Surrogate-model predictions for known or invented materials (not simulated directly):

Calculations on Na2AgP (space group Cmcm) with ML-r2SCAN and r2SCAN+rVV10 yield a high-frequency dielectric constant of 9.
Calculations on the aluminum–titanium anti-site defect pair in AlTi2 (space group I4/mmm) (charge: 0) with ML-r2SCAN yield a close anti-site pair energy of 0.8 eV.
Calculations on BaBF5 (space group P4/n) with ML-r2SCAN (remark: without LO-TO splitting) yield a highest phonon wavenumber at q = 0 (without LO–TO splitting) of 1097 cm-1.
Calculations on the (01-13) face of Sn2HfCa3N6 (space group P-3m1) with ML-r2SCAN yield a valence band maximum below the vacuum level of 3.8 eV.
Calculations on amorphous Zr54Hf35Si11 oxide with ML-r2SCAN+rVV10 (remark: a learned potential made the glass) yield a formation energy of -3.6 eV/atom.
With ML-r2SCAN, we obtain for NbScAs2 (space group R3m) an unscreened plasma frequency of 1.0 eV.
With ML-r2SCAN, we obtain for the (010) surface of KLaNb4O12 (space group Pmn21) (from the bulk band edges) a valence band maximum below the vacuum level of 6.3 eV.
Calculations on the body-centered tetragonal In (101)/hexagonal La10Si8O3 (10-10) interface with ML-r2SCAN+rVV10 (remark: this method failed a lab check) yield a work of separation per unit area of 1.5 J/m2.
With ML-r2SCAN+rVV10, we obtain for Sb-Te-Ge-Se glass (25 at.% Te, 17 at.% Ge and 6 at.% Se, balance Sb) (remark: a learned potential made the glass) an E-modulus of 29 GPa.
With ML-r2SCAN+rVV10 with HSE06 band edges, we obtain for the rhombohedral Sb (0001)/monoclinic InGa3N4 (010) [wurtzite (11-20)] interface (remark: this method failed a lab check) a barrier height Φ_Bn of 0.5 eV.
With ML-r2SCAN, we obtain for MgFrH3 (space group P6_3/mmc) (T/K = 300) a monoisotopic lattice thermal conductivity of 6 W/(m·K).
Calculations on the Pb0.5Ba0.5SnO3/SrHfO3 heterojunction, strained to LaScO3 (001) with an ML model of a dielectric-dependent hybrid+SOC (remark: this method failed a lab check) yield a VBO (Ba0.5Pb0.5SnO3 relative to SrHfO3) of 0.5 eV.